Estimates, from a fitted model

# ML-estimated thermal conductivity [W/(m K)]; ML-estimated enthalpy of formation from the elements [eV atom⁻¹]
Ca3AlSb3 1.52, -0.9
Ba2Bi2Te3O2 0.88, -1.5
K2Mn3Fe2H2O10 (space group C2/m) 2.70, -1.8
TlAgTe0.95Se0.05 (space group Pnma) 0.275, -0.22
Ca0.06Sr0.94HfO3 4.08, -3.7
Lu3Ga5O12 (space group Ia-3d) 7.5, -2.9
Sc3Al5O3.6S8.4 2.83, -2.2
Co3Bi4S3 1.88, -0.27
Bi2S2Se 1.02, -0.32
VCr2In (space group Fm-3m) 8.3, 0.02
AgCr0.97Sn1.03S4 0.94, -0.60
NaAg0.03Li0.97Se 2.22, -1.3
RbTl5Te3 0.392, -0.44
BeAl1.98B0.02O4 26.4, -3.4
Tm0.72Ba0.24Te 8.1, -1.7
Yb2ZnS4 2.43, -1.8